# Learned estimates of DFT results for known or invented materials

compound & functional & remark & density [g/cm³] \\
\hline
a-As$_{37}$Sb$_{24}$Se$_{39}$ & ML-r2SCAN+rVV10 & a learned potential made the glass & 5.03 \\
amorphous Zr55B32Si13 & ML-r2SCAN & a learned potential made the glass & 5.80 \\
a-Si$_{17}$As$_{43}$Se$_{40}$ & ML-r2SCAN+rVV10 & a learned potential made the glass & 3.93 \\
amorphous Si65B35 oxynitride with 59% N & ML-r2SCAN+rVV10 & a learned potential made the glass & 2.51 \\
a-Sb$_{13}$Te$_{38}$Fe$_{49}$ & ML-r2SCAN+rVV10 & a learned potential made the glass & 6.41 \\
a-Al$_{0.83}$Hf$_{0.11}$Sr$_{0.06}$O$_{1.286}$N$_{0.159}$ & ML-r2SCAN+rVV10 & a learned potential made the glass & 4.13 \\
amorphous 28.9In$_2$O$_3$-19.3Al$_2$O$_3$-37HfO$_2$-14.8SnO$_2$ (mol%) & ML-r2SCAN+rVV10 & a learned potential made the glass & 6.77 \\
amorphous 34.8Y$_2$O$_3$-48.5SiO$_2$-16.7Ta$_2$O$_5$ (mol%) & ML-r2SCAN+rVV10 & a learned potential made the glass & 5.17 \\